Sr6CoAs2O12 (P3m1, trigonal), at T = 300 K by ML-r²SCAN+U → median vg (heat carriers) 2.49 km s⁻¹
RaBiAsO6 (P312, trigonal), at T = 300 K by ML-r2SCAN → median vg (heat carriers) 2.16 km s⁻¹
Al9Tl3Ga4As16 (P3m1, trigonal), at T = 300 K by ML-r²SCAN+rVV10 → median vg (heat carriers) 2.01 km s⁻¹
Sr5Pm2Y2Al2S14 (P2/m, monoclinic), at T = 300 K by ML-r2SCAN → median vg (heat carriers) 2.43 km s⁻¹
Dy3InS6 (Pnnm, orthorhombic), at T = 300 K by ML-r2SCAN → median vg (heat carriers) 2.16 km s⁻¹
Y2TaSbO8 (Cmmm, orthorhombic), at T = 300 K by ML-r2SCAN → median vg (heat carriers) 3.46 km s⁻¹
nickel phosphate (Ni3(PO4)2) (Cmce, orthorhombic), at T = 300 K by ML-r²SCAN+U → median vg (heat carriers) 3.87 km s⁻¹
Y3InTe3Se3 (F-43m), at 300 K by ML-r2SCAN → median vg (heat carriers) 1.69 km s⁻¹
SrCo2O4 (I4_1/a, tetragonal), at T = 300 K by ML-r2SCAN → median vg (heat carriers) 3.24 km s⁻¹
CaAl2B28 (P1, triclinic), at T = 300 K by ML-r2SCAN → median vg (heat carriers) 6.16 km s⁻¹
ordered In1.5Ga0.5O3 (Pmmn, orthorhombic), at T = 300 K by ML-r2SCAN → median vg (heat carriers) 3.05 km s⁻¹
strontium indium sulfide (SrIn2S4) (P4/nbm, tetragonal), at T = 300 K by ML-r²SCAN+rVV10 → median vg (heat carriers) 2.08 km s⁻¹
GdIn3O6 (P2_12_12_1, orthorhombic), at T = 300 K by ML-r2SCAN → median vg (heat carriers) 2.73 km s⁻¹
CaPbTe2 (P4/mmm), at 300 K by ML-r2SCAN → median vg (heat carriers) 1.57 km s⁻¹
Ta2Al2Fe2O11 (R32, rhombohedral), at T = 300 K by ML-r²SCAN+U → median vg (heat carriers) 3.44 km s⁻¹
C8H6BrNS (P2_12_12_1, orthorhombic), at T = 300 K by ML-r2SCAN → median vg (heat carriers) 1.81 km s⁻¹
SrAl2Po2S2 (Cccm, orthorhombic), at T = 300 K by ML-r²SCAN+rVV10 → median vg (heat carriers) 1.56 km s⁻¹
Sb3As3N10 (R-3m), at 300 K by ML-r2SCAN → median vg (heat carriers) 3.30 km s⁻¹
AgLaNiCrO6 (Pc), at 300 K by ML-r²SCAN+U → median vg (heat carriers) 2.68 km s⁻¹
TiVO4 (P2/c, monoclinic), at T = 300 K by ML-r²SCAN+U → median vg (heat carriers) 4.21 km s⁻¹
Rb2Y2PaSe6 (C2/m), at 300 K by ML-r²SCAN+rVV10 → median vg (heat carriers) 1.72 km s⁻¹
Ca3CoN3 (P6_3/m, hexagonal), at T = 300 K by ML-r2SCAN → median vg (heat carriers) 3.62 km s⁻¹
C10H11MnO3 (P21/m), at 300 K by ML-r2SCAN → median vg (heat carriers) 2.16 km s⁻¹
Rb3SbO3 (P2_1/c, monoclinic), at T = 300 K by ML-r2SCAN → median vg (heat carriers) 1.57 km s⁻¹